At the ML-r2SCAN+rVV10 level, Pm-3m NiAl(110) on Pm-3m Sr3SnO(100) (remark: this method failed a lab check) shows a work of separation (WoS) of 1.64 J m-2. At the ML-r2SCAN+rVV10 level, tetragonal Bi2O2Se (112) deposited on TiSi2 (001) (Cmcm) (remark: this method failed a lab check) shows a work of separation (WoS) of 1.26 J m-2.